Output of a DFT surrogate for materials that may not exist

[ML-r2SCAN+rVV10] glassy (ZrO2)0.919(Al2O3)0.081 (remark: a learned potential made the glass): E_form = -3.60 eV/atom
[ML-DFT-r2SCAN] non-crystalline Fe78Co18Ta4 (at.%) (remark: a learned potential made the glass): E_form = 0.10 eV/atom
[ML-r2SCAN+rVV10] glassy Fe31Ge32Sb8S29 (at.%) (remark: a learned potential made the glass): E_form = -0.06 eV/atom
[ML-r2SCAN+rVV10] glassy (Nb2O5)0.339(La2O3)0.174(HfO2)0.347(Al2O3)0.14 (remark: a learned potential made the glass): E_form = -3.31 eV/atom